# Predictions of a model fitted to DFT for known or invented materials (not calculations)

* TiAl(101) on PtCoO2(01−12) (delafossite structure): ML-r2SCAN+rVV10 (remark: this method failed a lab check) work of separation 3.79 J/m²
* Si-terminated RuSi (111) covered by Rh (001): ML-r2SCAN+rVV10 (remark: this method failed a lab check) work of separation 4.49 J/m²
* Mo-terminated Mo2B (001) covered by Sr (001): ML-r2SCAN+rVV10 (remark: this method failed a lab check) work of separation 1.85 J/m²
* N-terminated Ta2N (−12−11) covered by Pt (001): ML-r2SCAN+rVV10 (remark: this method failed a lab check) work of separation 4.56 J/m²
* tetragonal zirconia-type ZrO2 (001) covered by Al3Sc (111): ML-r2SCAN+rVV10 (remark: this method failed a lab check) work of separation 1.39 J/m²
* K(110) on MoN(10−11) (δ-MoN structure): ML-r2SCAN+rVV10 (remark: this method failed a lab check) work of separation 1.08 J/m²
* B-terminated ZrB2 (0001) covered by In (101): ML-r2SCAN+rVV10 (remark: this method failed a lab check) work of separation 2.57 J/m²
* VN (110) covered by Ca (001): ML-r2SCAN+rVV10 (remark: this method failed a lab check) work of separation 2.50 J/m²